Q: What does ML-r2SCAN give for amorphous SiO2/HfO2 with a mixed-oxide dipole layer (50% Ac, 50% Ge) (remark: a learned potential made the glass; this method failed a lab check; the HfO2 is largely crystalline)?
A: The ΔVT is -0.412 V.

Task: estimate the ML-r2SCAN result for amorphous SiO2/HfO2 with a mixed-oxide dipole layer (75% U, 25% Ti) (remark: a learned potential made the glass; this method failed a lab check; the HfO2 is largely crystalline).
Answer: ΔVT -0.231 V

Q: What does ML-r2SCAN give for amorphous SiO2/HfO2 with an oxide layer of 75% Zr and 25% Ag (remark: a learned potential made the glass; this method failed a lab check; the HfO2 is largely crystalline)?
A: The ΔVT is -0.425 V.

Q: What does ML-r2SCAN give for amorphous SiO2/HfO2 with a mixed-oxide dipole layer (75% Sn, 25% Ge) (remark: a learned potential made the glass; this method failed a lab check; the HfO2 is largely crystalline)?
A: The ΔVT is -0.036 V.

Q: What does ML-r2SCAN give for the amorphous SiO2/HfO2 interface with 10.9×10¹⁴ bismuth atoms per cm² added as an oxide layer (remark: a learned potential made the glass; this method failed a lab check; the HfO2 is largely crystalline)?
A: The ΔVT is -0.719 V.

Task: estimate the ML-r2SCAN result for amorphous SiO2/HfO2 with a mixed-oxide dipole layer (75% Pa, 25% Ge) (remark: a learned potential made the glass; this method failed a lab check; the HfO2 is largely crystalline).
Answer: ΔVT -0.207 V

Q: What does ML-r2SCAN give for amorphous SiO2/HfO2 with a mixed-oxide dipole layer (75% Tm, 25% V) (remark: a learned potential made the glass; this method failed a lab check; the HfO2 is largely crystalline)?
A: The ΔVT is -0.189 V.

Task: estimate the ML-r2SCAN result for amorphous SiO2/HfO2 with a mixed-oxide dipole layer (50% V, 50% Sr) (remark: a learned potential made the glass; this method failed a lab check; the HfO2 is largely crystalline).
Answer: ΔVT -0.637 V

Task: estimate the ML-r2SCAN result for amorphous SiO2/HfO2 with an oxide layer of 75% Eu and 25% Dy (remark: a learned potential made the glass; this method failed a lab check; the HfO2 is largely crystalline).
Answer: ΔVT -0.407 V

Task: estimate the ML-r2SCAN result for amorphous SiO2/HfO2 with a mixed-oxide dipole layer (75% Sc, 25% Ac) (remark: a learned potential made the glass; this method failed a lab check; the HfO2 is largely crystalline).
Answer: ΔVT -0.286 V

Task: estimate the ML-r2SCAN result for amorphous SiO2/HfO2 with an oxide layer of Al, at 10.9×10¹⁴ cations/cm² (remark: a learned potential made the glass; this method failed a lab check; the HfO2 is largely crystalline).
Answer: ΔVT 0.200 V

Task: estimate the ML-r2SCAN result for amorphous SiO2/HfO2 with a mixed-oxide dipole layer (75% Ac, 25% Po) (remark: a learned potential made the glass; this method failed a lab check; the HfO2 is largely crystalline).
Answer: ΔVT -0.877 V

Task: estimate the ML-r2SCAN result for amorphous SiO2/HfO2 with a mixed-oxide dipole layer (50% P, 50% Sc) (remark: a learned potential made the glass; this method failed a lab check; the HfO2 is largely crystalline).
Answer: ΔVT -0.279 V

Q: What does ML-r2SCAN give for amorphous SiO2/HfO2 with a mixed-oxide dipole layer (75% Ce, 25% Yb) (remark: a learned potential made the glass; this method failed a lab check; the HfO2 is largely crystalline)?
A: The ΔVT is -0.405 V.

Q: What does ML-r2SCAN give for amorphous SiO2/HfO2 with an oxide layer of 75% Li and 25% Ti (remark: a learned potential made the glass; this method failed a lab check; the HfO2 is largely crystalline)?
A: The ΔVT is -0.780 V.

Q: What does ML-r2SCAN give for amorphous SiO2/HfO2 with a mixed-oxide dipole layer (75% Ra, 25% Ge) (remark: a learned potential made the glass; this method failed a lab check; the HfO2 is largely crystalline)?
A: The ΔVT is -1.008 V.

Task: estimate the ML-r2SCAN result for amorphous SiO2/HfO2 with an oxide layer of 50% Be and 50% Ti (remark: a learned potential made the glass; this method failed a lab check; the HfO2 is largely crystalline).
Answer: ΔVT 0.030 V

Task: estimate the ML-r2SCAN result for amorphous SiO2/HfO2 with a mixed-oxide dipole layer (75% Lu, 25% Ti) (remark: a learned potential made the glass; this method failed a lab check; the HfO2 is largely crystalline).
Answer: ΔVT -0.150 V

Q: What does ML-r2SCAN give for the amorphous SiO2/HfO2 interface with 10.9×10¹⁴ beryllium atoms per cm² added as an oxide layer (remark: a learned potential made the glass; this method failed a lab check; the HfO2 is largely crystalline)?
A: The ΔVT is 0.054 V.

Task: estimate the ML-r2SCAN result for amorphous SiO2/HfO2 with a mixed-oxide dipole layer (75% Ta, 25% Po) (remark: a learned potential made the glass; this method failed a lab check; the HfO2 is largely crystalline).
Answer: ΔVT -0.675 V

Task: estimate the ML-r2SCAN result for amorphous SiO2/HfO2 with an oxide layer of 75% U and 25% La (remark: a learned potential made the glass; this method failed a lab check; the HfO2 is largely crystalline).
Answer: ΔVT -0.266 V

Task: estimate the ML-r2SCAN result for amorphous SiO2/HfO2 with a mixed-oxide dipole layer (75% Ba, 25% U) (remark: a learned potential made the glass; this method failed a lab check; the HfO2 is largely crystalline).
Answer: ΔVT -0.906 V

Task: estimate the ML-r2SCAN result for amorphous SiO2/HfO2 with an oxide layer of 75% La and 25% Hg (remark: a learned potential made the glass; this method failed a lab check; the HfO2 is largely crystalline).
Answer: ΔVT -0.783 V

Q: What does ML-r2SCAN give for amorphous SiO2/HfO2 with a mixed-oxide dipole layer (50% Mo, 50% Pr) (remark: a learned potential made the glass; this method failed a lab check; the HfO2 is largely crystalline)?
A: The ΔVT is -0.401 V.

Task: estimate the ML-r2SCAN result for amorphous SiO2/HfO2 with a mixed-oxide dipole layer (75% Be, 25% Ti) (remark: a learned potential made the glass; this method failed a lab check; the HfO2 is largely crystalline).
Answer: ΔVT 0.117 V

Q: What does ML-r2SCAN give for amorphous SiO2/HfO2 with a mixed-oxide dipole layer (75% Ti, 25% Zr) (remark: a learned potential made the glass; this method failed a lab check; the HfO2 is largely crystalline)?
A: The ΔVT is -0.066 V.

Task: estimate the ML-r2SCAN result for amorphous SiO2/HfO2 with a mixed-oxide dipole layer (75% Al, 25% Na) (remark: a learned potential made the glass; this method failed a lab check; the HfO2 is largely crystalline).
Answer: ΔVT -0.460 V

Q: What does ML-r2SCAN give for amorphous SiO2/HfO2 with a mixed-oxide dipole layer (75% Ga, 25% Pr) (remark: a learned potential made the glass; this method failed a lab check; the HfO2 is largely crystalline)?
A: The ΔVT is -0.135 V.

Task: estimate the ML-r2SCAN result for amorphous SiO2/HfO2 with an oxide layer of 75% Sr and 25% Nb (remark: a learned potential made the glass; this method failed a lab check; the HfO2 is largely crystalline).
Answer: ΔVT -0.963 V

Q: What does ML-r2SCAN give for amorphous SiO2/HfO2 with a mixed-oxide dipole layer (75% Lu, 25% Pr) (remark: a learned potential made the glass; this method failed a lab check; the HfO2 is largely crystalline)?
A: The ΔVT is -0.337 V.

Task: estimate the ML-r2SCAN result for amorphous SiO2/HfO2 with a mixed-oxide dipole layer (50% Mg, 50% V, 3.6×10¹⁴ cations/cm²) (remark: a learned potential made the glass; this method failed a lab check; the HfO2 is largely crystalline).
Answer: ΔVT -0.202 V

Task: estimate the ML-r2SCAN result for amorphous SiO2/HfO2 with a mixed-oxide dipole layer (75% Pr, 25% Dy) (remark: a learned potential made the glass; this method failed a lab check; the HfO2 is largely crystalline).
Answer: ΔVT -0.564 V